These calculated values have been blurred a little, so none is exact.

Estimated site energy w.r.t. the main interface site (substitutional, bulk-like Ge) for Se in place of Ge or Si at the interface of Ge on Si0.25Ge0.75(001) (1.59×10¹⁴ per cm²) (remark: the alloy is an ordered stand-in) (approximate r2SCAN meta-GGA): 0.11 eV.
Applied to H in an interstitial position next to a La substitutional on Hf (H_i–La_Hf) in monoclinic HfO2 (#14), approximate r2SCAN meta-GGA gives the trap level Et − Ev (1+/0) as -0.2 eV.
Q: What is the approximate r2SCAN meta-GGA ΔE for solute transfer (bulk GaN → bulk In0.25Ga0.75N) for Fe in place of Ga or In at the interface of In0.25Ga0.75N on GaN(0001) (2.85×10¹⁴ per cm²) (remark: a nearly equal site gives another shift)? A: about -0.19 eV.
Evaluating the activation energy for diffusion for diffusion of Ir-site Pd via Ir vacancies in Ir (#225, fcc) with approximate r2SCAN meta-GGA gives about 4.60 eV.
We report the approximate r2SCAN meta-GGA relative energy (Ga site in bulk-like GaN vs. main interface site) for B in place of Ga or In at the interface of In0.25Ga0.75N on GaN(0001) (2.85×10¹⁴ per cm²) as 0.66 eV.
For a Ta substitutional on Zr next to a C substitutional on O (Ta_Zr–C_O) in monoclinic ZrO2 (remark: the host may rearrange around C_O–Ta_Zr(+7); C_O–Ta_Zr(+7) may not be converged; C_O(+6) may not be converged), we find the approximate HSE06 hybrid DFT binding energy of the complex (Fermi level at the host's own trapped hole's level, > 0 is attractive) to be -0.29 eV.
When a N substitutional on O next to a Ca substitutional on Ga (N_O–Ca_Ga) in β-Ga2O3 (remark: Ca_Ga–N_O(+1) has rearranged away from the named sites; the host may rearrange around Ca_Ga–N_O(+1)) is treated with approximate PBE0, the trap level Et − Ev (3+/1+) is 1.5 eV.
The short answer is that the approximate HSE06 hybrid DFT band offset shift (Al0.25Ga0.75N − GaN) for Mn substituting for Al or Ga at the Al0.25Ga0.75N/GaN(0001) interface (2.85×10¹⁴ per cm²) is about 0.09 eV.
The value we adopt for the approximate r2SCAN (Ansatz, on a learned potential's structure, mesh ang: 32) mean segregation energy ΔE_seg per point defect of the Cu Σ5(210) GB (2× cell) with S_i (site 3) + C_Cu (tight site) is about -0.41 eV.
